Q: What does ML-r²SCAN+U give for Mn2Mo3S2O6 in P-3?
A: The hole effective mass mp* is 3 mₑ.

Q: What does ML-DFT-HSE06 give for lutetium ruthenium sulfide (Lu3RuS7) in P-1?
A: The hole effective mass mp* is 1.3 mₑ.

Task: estimate the ML-HSE06 with spin-orbit coupling where it matters, averaged at 300 K, over all directions result for beryllium titanium nitride (Be4TiN4) in P2.
Answer: average effective mass of holes with the HSE06 hybrid functional 1.2 mₑ

Task: estimate the ML-r²SCAN+rVV10, without spin-orbit coupling, averaged at 300 K, over all directions result for sodium dysprosium oxide (NaDyO2) in R-3m.
Answer: average hole effective mass 2.5 mₑ

Q: What does ML-DFT-r2SCAN give for FeMoO4I in C2/m?
A: The hole effective mass mp* is 1.6 mₑ.

Task: estimate the ML-r²SCAN+U result for iron hafnium oxide (FeHfO3) in Pnma.
Answer: hole effective mass mp* 22 mₑ

Task: estimate the ML-r²SCAN+rVV10 result for Mg2TeO5 in C2/c.
Answer: hole effective mass mp* 4 mₑ

Q: What does ML-DFT-r2SCAN give for AgInGeS4 in I-4?
A: The hole effective mass mp* is 1.7 mₑ.

Task: estimate the ML-DFT-r2SCAN result for LuBiAg2O2Se2 in P4mm.
Answer: hole effective mass mp* 0.9 mₑ

Task: estimate the ML-r²SCAN+U+rVV10 result for MnTe2O6F2 in I4_1/amd.
Answer: hole effective mass mp* 10 mₑ

Task: estimate the ML-r²SCAN+rVV10 result for RbNaMgZnBi2 in P-1.
Answer: hole effective mass mp* 0.4 mₑ

Q: What does ML-r²SCAN+rVV10 give for Ra2Sr2BiSbO in I4mm?
A: The hole effective mass mp* is 0.30 mₑ.

Task: estimate the ML-r²SCAN+rVV10 result for K4As3PI16O4 in C2.
Answer: hole effective mass mp* 1.5 mₑ

Q: What does ML-DFT-r2SCAN give for LiSb3S5 in C2/m?
A: The hole effective mass mp* is 0.6 mₑ.

Task: estimate the ML-r²SCAN+rVV10 result for Rb2PdBrCl3 in Amm2.
Answer: hole effective mass mp* 6 mₑ

Task: estimate the ML-DFT-r2SCAN result for BaGdF5 in C2/c.
Answer: hole effective mass mp* 11 mₑ

Task: estimate the ML-r²SCAN+rVV10 result for K3Ca2SbO6 in C2/m.
Answer: hole effective mass mp* 4 mₑ

Q: What does ML-r²SCAN+U+rVV10 give for sodium magnesium nickel fluoride (Na2MgNiF6) in P2_1/c?
A: The hole effective mass mp* is 17 mₑ.

Q: What does ML-DFT-r2SCAN give for CaAg(SO4)2 in P-1?
A: The hole effective mass mp* is 6 mₑ.

Task: estimate the ML-r²SCAN+U+rVV10 result for KNi4(HfO3)3(OH)3·3H2O in P63.
Answer: hole effective mass mp* 7 mₑ

Q: What does ML-DFT-r2SCAN give for FrB(CO3)2 in C2/c?
A: The hole effective mass mp* is 9 mₑ.

Task: estimate the ML-r²SCAN+rVV10 result for C15H15VO3Cr in P-1.
Answer: hole effective mass mp* 30 mₑ

Q: What does ML-r²SCAN+U give for trivanadium pentoxide (V3O5) in Cmc2_1?
A: The hole effective mass mp* is 4 mₑ.

Task: estimate the ML model of a calculation of effective masses (r²SCAN on HSE06's structure, without spin-orbit coupling) result for cesium potassium sodium telluride (Cs6KNaTe4) in Pmmm.
Answer: average hole effective mass 2.4 mₑ

Q: What does ML-r²SCAN+rVV10 give for C18H20CdN6O8 in P-1?
A: The hole effective mass mp* is 13 mₑ.

Q: What does ML-r²SCAN+rVV10 give for Si16H12CoN2O6 in P21/c?
A: The hole effective mass mp* is 3 mₑ.

Q: What does ML-DFT-r2SCAN give for rubidium cadmium vanadium oxide (RbCd3V3O11) in P2_1/c?
A: The hole effective mass mp* is 6 mₑ.

Task: estimate the ML-DFT-r2SCAN result for erbium rhodium sulfide (ErRhS3) in Pnma.
Answer: hole effective mass mp* 1.1 mₑ

Q: What does ML-r²SCAN+rVV10 give for potassium terbium bromide (K3TbBr6) in P2_1/c?
A: The hole effective mass mp* is 8 mₑ.

Task: estimate the ML-r²SCAN+U result for CuIn2GeO6 in R3.
Answer: hole effective mass mp* 6 mₑ

Q: What does ML-r²SCAN+rVV10 give for cesium sodium indium chloride (CsNa3In2Cl10) in C2/m?
A: The hole effective mass mp* is 7 mₑ.

Q: What does ML-DFT-r2SCAN give for (NO2)Zr6(SO4)5F15 in P1?
A: The hole effective mass mp* is 27 mₑ.